Estimated by a model fitted to DFT

{"formula": "CaCu5-type ThIr5(0001)/4H-CdBr2(0001) junction", "xc": "ML-r2SCAN+rVV10", "remark": "this method failed a lab check: work of separation", "work of separation [J/m^2]": 0.6}
{"formula": "P-62m Pd2Ge(10-10) on Pm-3m VTc(100)", "xc": "ML-r2SCAN+rVV10", "work of separation [J/m^2]": 4.28}
{"formula": "tetragonal AcOCl(001)/trigonal CaO2H2(0001) junction", "xc": "ML-r2SCAN+rVV10", "work of separation [J/m^2]": 0.17}
{"formula": "Zr-terminated SrZrO3(010)–Mg(0001) interface", "xc": "ML-r2SCAN+rVV10", "remark": "this method failed a lab check: a work of adhesion's change between two substrates", "work of separation [J/m^2]": 0.86}
{"formula": "tetragonal Nb3B2(100)/tetragonal Pd4Se(100) junction", "xc": "ML-r2SCAN+rVV10", "work of separation [J/m^2]": 4.56}
{"formula": "tetragonal Mn2Au(001)/tetragonal TiAl3(112) junction", "xc": "ML-r2SCAN+rVV10", "work of separation [J/m^2]": 3.04}
{"formula": "L10 NbIr(110)/η′-Cu6Sn5(001) junction", "xc": "ML-r2SCAN+rVV10", "work of separation [J/m^2]": 3.26}
{"formula": "La(111) on MoC(10−11) (tungsten carbide structure)", "xc": "ML-r2SCAN+rVV10", "remark": "this method has passed no lab check, and failed one on pairs that react", "work of separation [J/m^2]": 3.03}
{"formula": "R-3m TlBiTe2(01-12) on P3121 BeF2(10-11)", "xc": "ML-r2SCAN+rVV10", "work of separation [J/m^2]": 0.41}
{"formula": "bcc Nb(100)/orthorhombic SrGd2O4(001) junction", "xc": "ML-r2SCAN+rVV10", "remark": "this method failed a lab check: work of separation", "work of separation [J/m^2]": 2.59}
{"formula": "B-terminated MgB2(0001)–Na(110) interface", "xc": "ML-r2SCAN+rVV10", "remark": "this method has passed no lab check, and failed one on pairs that react", "work of separation [J/m^2]": 2.22}
{"formula": "cubic LuPd(100)/hexagonal ZrB2(10-11) junction", "xc": "ML-r2SCAN+rVV10", "work of separation [J/m^2]": 2.99}
{"formula": "LaOCl(001)–Os(0001) interface", "xc": "ML-r2SCAN+rVV10", "remark": "this method failed a lab check: a work of adhesion's change between two substrates", "work of separation [J/m^2]": 0.67}
{"formula": "hexagonal Nb3Te4(10-10)/cubic BeSe(110) junction", "xc": "ML-r2SCAN+rVV10", "remark": "this method failed a lab check: work of separation", "work of separation [J/m^2]": 1.01}
{"formula": "cubic PtSn2(111)/tetragonal Ta2Si(112) junction", "xc": "ML-r2SCAN+rVV10", "work of separation [J/m^2]": 2.67}
{"formula": "MoC(10−11)–Co(0001) interface", "xc": "ML-r2SCAN+rVV10", "remark": "this method has passed no lab check, and failed one on pairs that react", "work of separation [J/m^2]": 4.01}